Calculated results with some random noise added

4H-SiC, Ga substituting for Si and the Be_Si substitutional defect side by side
functional: approximate HSE06
binding energy of the 0 complex: 0.36 eV

wurtzite GaN, nearest-neighbour pair of interstitial H and In on the Ga sublattice
functional: approximate HSE06
binding energy of the pair in charge state +1: -0.15 eV

α-quartz SiO2, nearest-neighbor pair of a Sn atom occupying a Si site and substitutional Al on the Si sublattice
functional: approximate HSE06
energy gain upon Al_Si(0) + Sn_Si(0) → Al_Si–Sn_Si(0): 0.34 eV

monoclinic HfO2 (P21/c), Ba at a Hf site paired with W replacing a Hf atom
functional: approximate HSE06
remark: the host may rearrange around Ba_Hf–W_Hf(+2); the host may rearrange around Ba_Hf(0)
binding energy of the +2 complex: -0.3 eV

wurtzite AlN, titanium substituting for aluminum beside lithium replacing an aluminum atom
functional: approximate HSE06
pair binding energy (Li_Al(-2) + Ti_Al(+1) → Li_Al–Ti_Al(-1)): 2.15 eV

α-Al2O3 (R-3c), V_Al-V_O complex
functional: approximate HSE06
remark: v_Al can rearrange into a lower defect
binding energy in the neutral charge state: 6.91 eV

Si-I, complex of Au substituting for Si and S at a Si site
functional: approximate HSE06
Fermi-level-dependent binding energy at the conduction band's bottom: 1.73 eV

monoclinic ZrO2, Cl-on-O substitution immediately neighbouring a vacancy left by a missing O atom
functional: approximate HSE06
fixed-charge binding energy for Cl_O(0) + v_O(-1) → Cl_O–v_O(-1): 0.18 eV